Machine-learning estimates, not calculations

Crystal  Method  Remark  Interfacial work of separation [J m⁻²]
LaAsTe(101) deposited on SrH2(011)  ML-predicted r²SCAN+rVV10  -  0.95
PtTe2(0001) deposited on RuAl(100)  ML-predicted r²SCAN+rVV10  -  2.62
ZnSe(110) deposited on CuAlS2(101)  ML-predicted r²SCAN+rVV10  -  0.67
LaOF(101) deposited on BAs(111)B  ML-predicted r²SCAN+rVV10  -  0.56
Fd-3m YNi2(100) on Pbcn V2C(110)  ML-predicted r²SCAN+rVV10  -  3.78
Dy2O2Te(101) deposited on Cd2GeAs4(100)  ML-predicted r²SCAN+rVV10  -  0.7
HoAs(100) deposited on SnF3(100)  ML-predicted r²SCAN+rVV10  this method failed a lab check: work of separation  0.87
HoTl(111) deposited on ZrSi(010)  ML-predicted r²SCAN+rVV10  -  2.14